MoTh$_3$C$_4$ (P$\bar{6}$m2) by ML-DFT (PBEsol) -> formation energy per atom -0.24 eV/atom
Tl$_5$LiBr$_8$ (I$\bar{4}$) by ML-r2SCAN+rVV10 -> formation energy per atom -0.98 eV/atom
NbCrNiB2Mo2 (Immm) by ML-DFT (r2SCAN) -> formation energy per atom -0.39 eV/atom
ZrFe$_2$O$_4$ (I$\bar{4}$) by ML-DFT (r2SCAN) -> formation energy per atom -2.27 eV/atom
NpZrI$_2$Br$_4$ (Pm$\bar{3}$m) by ML-r2SCAN+rVV10 -> formation energy per atom -1.45 eV/atom
GaBa$_8$Se$_5$S$_7$ (P3m1) by ML-DFT (r2SCAN) -> formation energy per atom -1.94 eV/atom
Mn$_3$WNb$_2$ (P4/mmm) by ML-DFT (r2SCAN) -> formation energy per atom 0.12 eV/atom
Cu$_3$Al$_{12}$MgCa$_{11}$ (C222) by ML-DFT (r2SCAN) -> formation energy per atom -0.28 eV/atom
SnPtLaLi (F$\bar{4}$3m) by ML-DFT (r2SCAN) -> formation energy per atom -0.91 eV/atom
Sr$_6$YMnB$_6$O$_{18}$ (P$\bar{1}$) by ML-r2SCAN+U -> formation energy per atom -3.12 eV/atom
NbK$_3$Te$_4$ (Pnma) by ML-r2SCAN+rVV10 -> formation energy per atom -0.97 eV/atom
Y$_4$Si$_3$ (I$\bar{4}$3d) by ML-hybrid DFT (HSE06) -> formation energy per atom -0.80 eV/atom
KAgHgSe2 (C2/m) by ML-r2SCAN+rVV10 -> formation energy per atom -0.58 eV/atom
PaLi$_3$S$_4$ (P2$_1$/c) by ML-r2SCAN+rVV10 -> formation energy per atom -1.68 eV/atom
orthorhombic CuMg(OH)3 (P212121, no. 19) by ML-r2SCAN+U -> formation energy per atom -1.44 eV/atom
LaZn2Bi3 (Pmc21) by ML-r2SCAN+rVV10 -> formation energy per atom -0.37 eV/atom